# Properties predicted by machine learning

With ML-r²SCAN, we obtain for ZrBe$_{3}$AlRu$_{5}$ (space group P4/mmm) a wavelength of the dip in R(λ) of 535 nm.
Calculations on HfTe$_{10}$Ru$_{12}$W (space group P-31m) with ML-r²SCAN yield a wavelength of the dip in R(λ) of 501 nm.
Calculations on NbV3Te8 (space group Cm) with ML-r²SCAN yield a wavelength of the dip in R(λ) of 588 nm.
Calculations on ZnSrIn2 (space group Fm-3m) with ML-r²SCAN yield a wavelength of the dip in R(λ) of 468 nm.
Calculations on Sr$_{6}$La$_{9}$Zr$_{3}$Ti$_{2}$N$_{20}$ (space group R-3m) with ML-r²SCAN yield a wavelength of the dip in R(λ) of 499 nm.
With ML-r²SCAN, we obtain for BaPtZn$_{2}$Sn (space group I4mm) a wavelength of the dip in R(λ) of 510 nm.
With ML-r2SCAN+rVV10, we obtain for CaHfAu$_{2}$ (space group P-3m1) a wavelength of the dip in R(λ) of 462 nm.
Calculations on ScNb4S8 (space group P63/mmc) with ML-r²SCAN yield a wavelength of the dip in R(λ) of 477 nm.
Calculations on Y$_{3}$Pd$_{2}$Al$_{4}$ (space group C2/m) with ML-r²SCAN yield a wavelength of the dip in R(λ) of 407 nm.
With ML-r²SCAN, we obtain for Y$_{3}$PdGe$_{3}$ (space group C2/m) a wavelength of the dip in R(λ) of 649 nm.
With ML-r²SCAN, we obtain for Zr$_{2}$FeScAg$_{2}$Ga$_{2}$ (space group P-4m2) a wavelength of the dip in R(λ) of 523 nm.
With ML-r²SCAN, we obtain for Pd$_{2}$SnSb (space group P-6m2) a wavelength of the dip in R(λ) of 562 nm.